These calculated values have been blurred a little, so none is exact.

Density functional theory with approximate HSE06 puts the pair binding energy (E_F at the CBM, energy released on pairing) for Al_Si–Si_C in 4H-silicon carbide at -0.1 eV.
The approximate HSE06 number for the pair binding energy ((Ga_Si–H_i)′′ from Ga_Si′ + H_i′, energy released on pairing) of Ga_Si–H_i in zinc-blende SiGe (an ordered alloy) is -0.3 eV.
In the approximate HSE06 description of Zr_Y–V_Y in bixbyite yttrium oxide (remark: the host may rearrange around Zr_Y–v_Y(+2); the host may rearrange around v_Y(+2); a lower state of v_Y(+2) may be missing), the pair binding energy (Fermi level at the host's own trapped hole's level, energy released on pairing) is about -0.45 eV.
Evaluating the pair binding energy ((Sn_Hf–W_Hf)^• from Sn_Hf^× + W_Hf^•, energy released on pairing) for Sn_Hf–W_Hf in monoclinic hafnium oxide (#14) with approximate r2SCAN gives about 0.47 eV.
Approximate HSE06 pair binding energy (E_F at the CBM, energy released on pairing) for C_Si–O_i in 4H-silicon carbide (#186) (remark: C_Si–O_i can rearrange into a lower defect): about -0.37 eV.
For a system consisting of Al_Ge–Y_Ge in α-quartz germanium dioxide (remark: Al_Ge–Y_Ge can rearrange into a lower defect; Y_Ge can rearrange into a lower defect), the approximate HSE06 pair binding energy ((Al_Ge–Y_Ge)′ from Al_Ge′ + Y_Ge^×, energy released on pairing) is about 0.97 eV.
What does approximate HSE06 give for the pair binding energy (E_F at the CBM, energy released on pairing) of H_i–N_i in 2H-aluminum nitride (remark: H_i–N_i(-4) may not be converged)? -0.86 eV.
With approximate r2SCAN, the pair binding energy ((Ca_Al–H_i)^× from Ca_Al′ + H_i^•, energy released on pairing) for Ca_Al–H_i in wurtzite aluminum nitride (#186) is about 1.9 eV.
Using approximate HSE06, we find that the pair binding energy (E_F at midgap, energy released on pairing) for V_Si–O_i in 4H-silicon carbide (remark: v_Si–O_i(0) can rearrange into a lower defect; v_Si–O_i can rearrange into a lower defect; v_Si can rearrange into a lower defect) is about 2.81 eV.
